Estimated by a model fitted to DFT

zinc-blende GaAs, single Ga atom replacing As in the first coordination shell of substitutional Mn on the Ga site by ML-predicted HSE06 -> binding energy (positive if they attract) (Ga_As(+1) + Mn_Ga(0) → Ga_As–Mn_Ga(+1)) 1 eV